Crystal & Space group & System & Method & Remark & Result \\
\hline
monoclinic CoAg$_3$Cl$_6$ & No. 14 & - & ML-DFT-HSE06 & - & ε$_∞$ 5.03 \\
PbIn2S4 & Cmcm & at 300 K & ML-DFT-r2SCAN & - & lattice thermal conductivity κ$_l$ in the absence of isotopic disorder 1.01 W/m·K \\
amorphous Mg40Ta36Sc20Al4 oxynitride with 23% N & - & - & ML-DFT-r2SCAN & a learned potential made the glass & energy of formation (E$_{form}$) -2.57 eV atom⁻¹ \\
tetragonal ThBiAc$_2$CeO$_4$Te & No. 129 & temperature: 300 & ML-DFT-r2SCAN & - & lattice contribution to the thermal conductivity at room temperature (directional average, single isotope per element, r2SCAN + BTE) 5.3 W/m·K \\
SnSe monolayer contacted by Pd (111) & - & - & ML-r2SCAN+rVV10 with HSE06 band edges & this method failed a lab check & n-type Schottky barrier 0.71 eV \\
orthorhombic Sb$_3$PS$_6$ & No. 36 & - & ML-r2SCAN+rVV10 & - & electron effective mass m* 0.87 mₑ \\
SnSr2O4 & Imma & - & ML-r2SCAN+U & - & bulk modulus K 105 GPa \\
amorphous NiTaP (atomic ratio Ni:Ta:P = 73:16:11) & - & - & ML-DFT-r2SCAN & a learned potential made the glass & density ρ 10.64 g cm⁻³ \\
BeAg2GeS4 & I-42m & (001) surface, from the bulk band edges & ML-DFT-r2SCAN & - & E$_{vac}$ − E$_{VBM}$ 4.82 eV \\
ZrP & Fm-3m & - & ML-r2SCAN, quasi-harmonic to first order & - & mean linear thermal expansion coefficient at room temperature from r2SCAN 8.1 ppm/°C \\
monoclinic Zn$_7$MgSr$_8$Sb$_{12}$ & No. 9 & - & ML-r2SCAN+rVV10 & - & formation energy per atom -0.82 eV atom⁻¹ \\
Ga (010) bonded to SnO (001) & - & - & ML-r2SCAN+rVV10 & this method failed a lab check & interfacial work of separation 0.79 J m⁻² \\
amorphous Ti73Si27 oxide & - & - & ML-DFT-r2SCAN & a learned potential made the glass & static dielectric constant ε$_0$ 16.9 \\
triclinic SnZr$_3$O$_8$ & No. 1 & oxygen vacancy hopping, ion charge: -2, path: the easiest & ML-HSE06 on a learned potential's paths & - & activation energy for migration 0.77 eV \\
film of NiSi$_2$ on N-terminated diamond (110) & - & - & ML-r2SCAN with HSE06 band edges & this method failed a lab check & n-type Schottky barrier 2.41 eV \\
triclinic Sn$_4$Fe$_2$Bi & No. 2 & neutral V$_{Sn}$, tin-rich environment & ML-DFT-r2SCAN & - & ΔE$_f$ 0.84 eV \\